# Approximate values from a learned model (not simulated directly)

amorphous Sn35Sr19Se46 by ML-r2SCAN (remark: a learned potential made the glass) -> static dielectric constant 24.5
PdCu3(100) on a SrBr2(001) substrate by ML-r2SCAN+rVV10 with HSE06 band edges (remark: this method failed a lab check) -> electron barrier 2.32 eV